A (010) slab of SnAgYS₃ (space group Pnma) was studied in ML-DFT (r2SCAN), where its ionization energy equals 5.19 eV.